Estimates for ideal, clean interfaces

## Os(101̄1) on an YB₂(101̄1) substrate
estimated r²SCAN+rVV10 results
interface separation energy: 4.14 J/m2

## LaZn(100) on an In₄Se₃(100) substrate
estimated r²SCAN+rVV10 results
remark: this method failed a lab check: work of separation
interface separation energy: 2.27 J/m2

## film of Bi(0001) on TiSi-terminated Ti₅Si₃(0001)
estimated r²SCAN+rVV10 results
remark: this method has passed no lab check, and failed one on pairs that react
work of interfacial separation per unit area: 1.22 J/m2

## ThRh₃(100) on a BaZrO₃(100) substrate
estimated r²SCAN+rVV10 results
remark: this method failed a lab check: work of separation
interface separation energy: 2.31 J/m2